Estimates, from a fitted model

For each compound: ML-estimated fundamental band gap [eV]; ML-estimated formation enthalpy [eV/atom]
NaSi15 (Imma): 0.80 -0.02
CsSmSe2: 2.89 -2.0
Eu3Ce2(PS4)4: 2.45 -1.4
BaGa1.88Al0.12O4: 4.95 -2.6
ZnSc2S0.86Se3.14: 1.50 -1.7
NdCu0.5Zn0.5PO: 1.35 -2.0
Tl1.84Cs0.16Te3: 0.63 -0.24
Mg0.9Zn0.1SiN2: 5.47 -1.4
Gd0.85Ga0.15I3: 2.94 -1.4
CuEuS2: 1.66 -1.5
K4SiTe4: 2.26 -1.0
Sb1.5Ru0.5O3: 1.51 -1.3
ZnV0.6P1.4O6: 2.77 -2.3
FeP2H15O14 (P-1, #2): 3.43 -1.4
Sr3In2P4: 1.36 -1.0
Rb4PbSe3: 2.00 -1.1
Si0.96Ge0.04Sn: 0.83 0.03
CdTl2(PO3)2: 3.81 -1.9
Na3LiTiS4 (P-43m, #215): 2.89 -1.4
La2MnMg0.25Ni0.75O6: 1.63 -2.9
Ga0.1Al1.9O3: 8.28 -3.4
Sr0.2Ca1.8SnO4: 5.05 -2.8
AgLuSiS4: 3.06 -1.2
Ti2Tl2Co3S8: 0.83 -0.9
Y0.78Ca0.22ZnO3: 3.85 -2.7
Cs3VW3O13: 2.69 -2.4
In0.63Al0.37P: 2.23 -0.50
Cu(Cd3S4)2: 1.63 -0.64
GeI2.8Cl1.2: 2.75 -0.51
CaLi6C4O6: 5.03 -1.7
Cs2Na2PdCl6: 2.13 -1.8
Ca4In4GeSe12: 2.21 -1.2